Surrogate-model predictions

I4/mmm In(101)/Cmmm Ta₅B₆(010) was studied in ML-predicted r2SCAN+rVV10, where its work of separation equals 2.4 J/m².

Fm-3m ScSe(100)/Fm-3m TiC(100) was studied in ML-predicted r2SCAN+rVV10, where its work of separation equals 1.4 J/m².

Pm-3m MgAu(110)/Imm2 Cu₂SnTe₃(010) was studied in ML-predicted r2SCAN+rVV10, where its work of separation equals 0.9 J/m².

Within ML-predicted r2SCAN+rVV10, P4/nmm LaCuOSe(102)/Pm-3m BaZrO₃(100) is found to have a work of separation of 1 J/m².

R-3m YOF(0001) on I-42d AgGaS2(110) was studied in ML-predicted r2SCAN+rVV10, where its work of separation equals 0.3 J/m².

Pm-3m Mg₃NF₃(100)/F-43m TaRuSb(100) was studied in ML-predicted r2SCAN+rVV10, where its work of separation equals 1.5 J/m².

CuAu(101) bonded to CaMoO₄(001) was studied in ML-predicted r2SCAN+rVV10 (remark: this method failed a lab check: a work of adhesion's change between two substrates), where its work of separation equals 0.5 J/m².

Within ML-predicted r2SCAN+rVV10, Pa-3 PdSb2(111) on Pm-3m YMg(111) is found to have a work of separation of 3.2 J/m².

Within ML-predicted r2SCAN+rVV10, I4/mcm Co2B(101) on C2/c Nb2O5(001) (remark: this method failed a lab check: work of separation) is found to have a work of separation of 1.4 J/m².

Fm-3m HfN(100)/I4/mmm TiH₂(112) was studied in ML-predicted r2SCAN+rVV10, where its work of separation equals 1.9 J/m².

Pbcn FeAl₃Si₂(110)/P6/mmm ScB₂(10-11) was studied in ML-predicted r2SCAN+rVV10, where its work of separation equals 3.1 J/m².

I-4 ZnAl2Se4(100) on I41/amd TiO2(112) was studied in ML-predicted r2SCAN+rVV10, where its work of separation equals 0.7 J/m².